Estimates from a network trained on simulations for real and hypothetical materials:

ML-r²SCAN run on AuVO4 in P4/n, (001) surface finished: ionisation energy = 7.8 eV
ML-r²SCAN run on amorphous Fe59Sc21Co20 (remark: a learned potential made the glass) finished: mass density (ρ) = 6.5 g cm⁻³